Machine-learning estimates, not calculations

At the ML-estimated HSE06 level, Be substituting for In paired with an O interstitial in bixbyite In2O3 (space group Ia-3) (remark: shallow levels aren't counted) shows a +2/+1 level relative to the VBM of 0.49 eV.
At the ML-estimated HSE06 level, the Sc_C–V_C complex with charge +1 in diamond shows a migration energy of 7.71 eV.